{"compound": "ordered Mg0.5Zn0.25Cd0.25Te", "space_group": "P-1", "method": "ML-r²SCAN+rVV10", "density [g/cm³]": 4.73}
{"compound": "titanium zirconium nitride (Ti3Zr3N)", "space_group": "Fd-3m", "method": "ML-r2SCAN meta-GGA", "density [g/cm³]": 5.81}